Q: What does ML-r2SCAN+D3 give for amorphous Ge59Si8Sb11S22 (at.%) (remark: a learned potential made the glass)?
A: The formation energy is -0.08 eV/atom.

Task: estimate the ML-r2SCAN+rVV10 result for monoclinic C20F14Cl2 (C2).
Answer: hole mass 6.9 m_e

Task: estimate the ML-r2SCAN+rVV10 result for triclinic C7H14ClN10O6Pr (P-1).
Answer: electron effective mass 13.6 electron masses

Q: What does ML-r2SCAN+rVV10 give for orthorhombic AlZr3Lu2Ge2Te5 (Pmmn)?
A: The shear modulus is 43.7 GPa.

Task: estimate the ML-r²SCAN result for the (110) surface plane of cubic PtAc3N (Pm-3m).
Answer: work function 2.49 eV

Q: What does ML-DD-RSH-CAM give for selenium substituting for calcium (Se_Ca) in monoclinic PbCaSiO5 (C2/c) (remark: further charges may be stable)?
A: The transition level above valence band (+1/0) is 3.34 eV.

Task: estimate the ML-r2SCAN+U result for Mn4Sb2O9 (P-3c1) (remark: without LO-TO splitting).
Answer: highest zone-center phonon 673 cm⁻¹

Q: What does ML-r2SCAN with HSE06's shift give for amorphous Si41Te30Se29 (at.%) (remark: a learned potential made the glass; this method failed a lab check)?
A: The estimated Tauc gap is 1.65 eV.

Q: What does ML-r²SCAN give for amorphous WO3–HfO2–MgO (81 mol% WO3, 9 mol% HfO2, 10 mol% MgO) (remark: a learned potential made the glass)?
A: The static dielectric constant is 10.6.

Task: estimate the ML-r2SCAN+rVV10 result for amorphous Ga64N31H5 (at.%, density 2.383 g/cm³) (remark: a learned potential made the glass).
Answer: Young's modulus 135 GPa

Task: estimate the ML-r²SCAN result for the (001) surface plane of monoclinic Ac2LiS3 (C2/m).
Answer: work function 2.27 eV

Q: What does ML-HSE06 + SOC give for the interface of In0.625Ga0.375As0.25P0.75 with Al0.0625Ga0.9375As0.4375Sb0.5625 grown on InP(001) (remark: this method failed a lab check)?
A: The electron barrier from the first layer into the second is 0.26 eV.